1. zinc aluminum germanide (Zn<sub>3</sub>Al<sub>4</sub>Ge<sub>2</sub>) (P-62m): ML-r²SCAN interband ε2 (0.75 eV) 75
2. Si<sub>3</sub>SnGe<sub>4</sub>Sb<sub>3</sub>Rh<sub>7</sub> (I4/mmm): ML-r²SCAN interband ε2 (0.75 eV) 33.2
3. barium magnesium yttrium telluride (Ba<sub>3</sub>MgY<sub>3</sub>Te<sub>8</sub>) (R-3m): ML-r2SCAN+rVV10 interband ε2 (0.75 eV) 0.267
4. AgPd<sub>4</sub>Al<sub>7</sub> intermetallic (P-3m1): ML-r²SCAN interband ε2 (0.75 eV) 24.3
5. K3Sr2Ti2Nb10In4 (P1): ML-r²SCAN interband ε2 (0.75 eV) 36.4
6. Zr<sub>3</sub>NiIrPdAl<sub>3</sub> (P-6): ML-r²SCAN interband ε2 (0.75 eV) 26.2
7. LaCu4Pt (Pmma): ML-r²SCAN interband ε2 (0.75 eV) 61
8. LaZr<sub>6</sub>In<sub>12</sub> intermetallic (R-3m): ML-r²SCAN interband ε2 (0.75 eV) 46.1
9. hafnium iridium silicide (HfIr<sub>6</sub>Si<sub>4</sub>) (P-6m2): ML-r²SCAN interband ε2 (0.75 eV) 25.0
10. Nb<sub>3</sub>Pt<sub>5</sub> intermetallic (F-43m): ML-r²SCAN interband ε2 (0.75 eV) 65
11. calcium neptunium hafnium nitride (Ca<sub>3</sub>NpHf<sub>2</sub>N<sub>6</sub>) (C2/m): ML-r²SCAN interband ε2 (0.75 eV) 4.26
12. ordered Al<sub>0.5</sub>Ga<sub>0.5</sub>NiRuRh (C2): ML-r²SCAN interband ε2 (0.75 eV) 61
13. Y5Ge2Sb (I4/mcm): ML-r²SCAN interband ε2 (0.75 eV) 26.2
14. Hf<sub>3</sub>Zr<sub>9</sub>Sb<sub>4</sub>As<sub>2</sub> (Amm2): ML-r²SCAN interband ε2 (0.75 eV) 41.5
15. KY<sub>2</sub>In<sub>2</sub>CoBi<sub>3</sub> (P-1): ML-r2SCAN+rVV10 interband ε2 (0.75 eV) 18.3
16. YHf2ZrZn6P6 (P4/mmm): ML-r²SCAN interband ε2 (0.75 eV) 27.5
17. HgPtCu2 (Cmcm): ML-r²SCAN interband ε2 (0.75 eV) 36.6
18. Y<sub>6</sub>Sc<sub>6</sub>ZnCd<sub>4</sub>Co (P-62m): ML-r²SCAN interband ε2 (0.75 eV) 42.6
19. Tc<sub>2</sub>IrCu intermetallic (Amm2): ML-r²SCAN interband ε2 (0.75 eV) 72
20. LaRh<sub>2</sub>Co intermetallic (R-3m): ML-r²SCAN interband ε2 (0.75 eV) 57
21. BaTa<sub>2</sub>Al<sub>4</sub>Cu<sub>2</sub> intermetallic (P-1): ML-r²SCAN interband ε2 (0.75 eV) 40.7
22. Nb6NiZn (P4/mmm): ML-r²SCAN interband ε2 (0.75 eV) 84
23. Y2Si5B4 (C2): ML-r²SCAN interband ε2 (0.75 eV) 20.9
24. Co2AuSi4 (R-3m): ML-r²SCAN interband ε2 (0.75 eV) 22.3